Machine-learning estimates, not calculations

estimated r2SCAN+rVV10 gives CuZn(110) on top of LiGaO₂(010) (remark: this method failed a lab check: a work of adhesion's change between two substrates) a reversible work per unit area to separate the interface into two free surfaces of 1.23 J/m^2.
estimated r2SCAN+rVV10 predicts that Cmcm Fe3Al2Si4(010) on P63/m Ti3Se4(10-10) has a work per unit area to separate the interface into two free surfaces of 2.38 J/m^2.